Estimates for ideal, clean interfaces

P42/nmc Nb4O5(100) on Fm-3m CeO2(110) was studied in estimated r2SCAN+rVV10 (remark: this method failed a lab check: work of separation), where its interfacial work of separation equals 2.7 J/m².
Within estimated r2SCAN+rVV10, pyrite-type palladium diantimonide (100) on top of A15 trichromium silicide (100) is found to have an interfacial work of separation of 2.6 J/m².
Within estimated r2SCAN+rVV10, orthorhombic diniobium carbide (201) on top of hexagonal neodymium (0001) is found to have an interfacial work of separation of 3.1 J/m².
Within estimated r2SCAN+rVV10, Sr(111) on Li-ended LiAlO2(101) (γ-LiAlO2 structure) (remark: this method failed a lab check: a work of adhesion's change between two substrates) is found to have an interfacial work of separation of 0.6 J/m².
Pm-3n Mo3Si(100) on P63/mmc Tm(10-10) was studied in estimated r2SCAN+rVV10, where its interfacial work of separation equals 3.5 J/m².
Within estimated r2SCAN+rVV10, cubic MgAu (111) on top of cubic hafnium oxide (111) (remark: this method failed a lab check: work of separation) is found to have an interfacial work of separation of 1 J/m².
tetragonal ditantalum boride (101) on top of bct indium (101) was studied in estimated r2SCAN+rVV10, where its interfacial work of separation equals 2.8 J/m².
P63/mmc Mo2GaC(0001) on P4/mbm YB4(100) was studied in estimated r2SCAN+rVV10, where its interfacial work of separation equals 3.3 J/m².
cubic sodium chloride (100) on top of cubic VFeSb (110) was studied in estimated r2SCAN+rVV10, where its interfacial work of separation equals 0.4 J/m².
Within estimated r2SCAN+rVV10, tetragonal dihafnium silicide (001) on top of cubic ScPtSb (100) (remark: this method failed a lab check: work of separation) is found to have an interfacial work of separation of 2.9 J/m².
hexagonal aluminum nitride (0001)B on top of loellingite iron diarsenide (001) was studied in estimated r2SCAN+rVV10, where its interfacial work of separation equals 2.6 J/m².
Within estimated r2SCAN+rVV10, rhombohedral perovskite LaCuO3 (10-14) on top of A15 Nb3Au (100) is found to have an interfacial work of separation of 4.8 J/m².
Within estimated r2SCAN+rVV10, hexagonal palladium monotelluride (10-10) on top of cubic iron rhodium (110) is found to have an interfacial work of separation of 2.1 J/m².
Within estimated r2SCAN+rVV10, hexagonal niobium diselenide (0001) on top of CsCl-type TiRe (110) is found to have an interfacial work of separation of 2.7 J/m².
orthorhombic dinickel silicide (100) on top of monoclinic cobalt monogermanide (001) was studied in estimated r2SCAN+rVV10, where its interfacial work of separation equals 3.9 J/m².
Within estimated r2SCAN+rVV10, hexagonal close-packed lutetium (0001) on top of cubic YPd3 (100) is found to have an interfacial work of separation of 4.5 J/m².